| Formula | Symmetry | Functional | Incompressibility K [GPa] |
|---|---|---|---|
| Mg2SnS4 | C2/c | ML-DFT-r2SCAN | 61 |
| TaFe4Rh | F-43m | ML-DFT-r2SCAN | 196 |
| TiRu5Ga4 | P4/mmm | ML-DFT-r2SCAN | 230 |
| Sr6NiAg2Pt | P4/mmm | ML-DFT-r2SCAN | 28 |
| BaLa5As6 | C2/m | ML-r2SCAN+rVV10 | 63 |
| Li6PbMoS8 | F-43m | ML-DFT-r2SCAN | 30 |
| TeCo2Y3 | Cmmm | ML-DFT-r2SCAN | 67 |
| ScAsP2 | P4/mmm | ML-DFT-r2SCAN | 97 |
| Ag4CdV5O15Cl | P4 | ML-DFT-r2SCAN | 62 |
| Zn2Mn(AsO4)2 | P-1 | ML-r2SCAN+U | 82 |
| TeCd2Al2 | I4/mmm | ML-DFT-r2SCAN | 47 |
| Zr2SnSb3 | P-4m2 | ML-DFT-r2SCAN | 92 |